However they are worded, all statements below give machine-learned estimates of the named method's results, not calculations or measurements. Some random noise has been added.

For Ir(111) on BaO-ended BaSnO3(001) (cubic perovskite structure) with F at 8.8 atoms per nm² between them (remark: not checked against measurements), ML-predicted r2SCAN gives the interfacial work of separation as 0.8 J/m².
What does ML-predicted r2SCAN give for the interfacial work of separation (both surfaces relaxed, impurity retained by the one that binds it more strongly) of a film of In(101) on Ti5Si3(10-10) (Mn5Si3 structure) with F at a dose of 1.3e15 cm^-2 at the interface (remark: not checked against measurements)? 0.3 J/m².
The table lists the ML-predicted r2SCAN relaxed interfacial work of separation for a film of Sn(100) on tugarinovite-type MoO2(-101) with a sheet density of 4.6e14 S atoms per cm² at the interface (remark: not checked against measurements) as 0.3 J/m².
Property: work of separation after relaxation; system: the TiN(001)/M′-fergusonite-type YTaO4(010) interface after the addition of O at a coverage of 0.11 ML (remark: this method failed a lab check: a work of adhesion's change between two substrates); ML-predicted r2SCAN+rVV10 value: about 1.1 J/m2.
[ML-predicted r2SCAN] The relaxed work of adhesion for an interface holding S at a coverage of 1.56 ML between Ba(110) and Ta2Si(112) (CuAl2 structure) (remark: not checked against measurements) is 1.1 J/m².
The ML-predicted r2SCAN data give the interfacial work of separation for Cu(111) on Ga2O3(100) (β-gallia structure) with F at a dose of 1.1e15 cm^-2 between them (remark: not checked against measurements) as 0.45 J/m2.
For the separation energy per unit area (after relaxation, impurity kept on the side that minimizes the energy) for Ag(111) on Ti-ended 211 MAX-type Ti2AlC(0001) with an amount of S equivalent to 2/3 ML between them (remark: not checked against measurements), the ML-predicted r2SCAN value is 0.72 J/m².
Applied to Ag(001) on fluorite-type CaF2(111) with 12.4 atoms/nm² of N where the two meet (remark: this method failed a lab check: a work of adhesion's change between two substrates), ML-predicted r2SCAN+rVV10 gives the work of adhesion (energy per area to part the interface into relaxed surfaces, leaving the impurity where the energy is lower) as 0.3 J/m².
For the relaxed work of separation (cost per unit area of detaching the film, with the impurity on the more favourable face) for Cr(110) on Y2SiO5(001) (X2 oxyorthosilicate structure) with 9.0e14 N atoms per square centimetre where the two meet (remark: not checked against measurements), the ML-predicted r2SCAN value is 1.0 J/m².
In this work, the separation energy per unit area (after relaxation, impurity kept on the side that minimizes the energy) for the Sn(100)/β-gallia-type Ga2O3(100) interface with Zr at 4.9 atoms per nm² (remark: not checked against measurements) at the ML-predicted r2SCAN level is about 0.82 J/m2.
ML-predicted r2SCAN relaxed separation work for Mo-ended MoB2(0001) (rhombohedral MoB2 structure) coated with Au(111), with F impurities at 3.6e14 cm⁻² at the boundary (remark: not checked against measurements): 1.94 J/m2.
The ML-predicted r2SCAN+rVV10 work of separation (relaxed separated slabs minus the joined interface, per unit area, with the impurity on its preferred side) for Pb(111) on ZrO2(-111) (baddeleyite structure) with S at a coverage of 0.42 ML where the two meet (remark: this method failed a lab check: a work of adhesion's change between two substrates) is 0.6 J/m2.
Estimated relaxed adhesion energy (work per area to split the interface, minimized over which surface keeps the impurity) for Pt(001) on ZrO2(001) (tetragonal zirconia structure) with Mg at an areal density of 12.4 nm^-2 where the two meet (remark: not checked against measurements) (ML-predicted r2SCAN): 1.39 J/m2.
With exchange and correlation described by ML-predicted r2SCAN, the work of separation (relaxed, with the impurity staying on whichever surface gives the lower energy) for Sr(111) bonded to W2B(101) (CuAl2 structure) with Mn at 10.7 atoms per nm² in between (remark: not checked against measurements) is about 1.9 J/m².
We report the ML-predicted r2SCAN+rVV10 interfacial work of separation for Ta(110) on ZrO2-ended BaZrO3(001) (cubic perovskite structure) with a sheet density of 5.7e14 Cl atoms per cm² trapped beneath the film (remark: this method failed a lab check: a work of adhesion's change between two substrates) as 0.6 J/m².
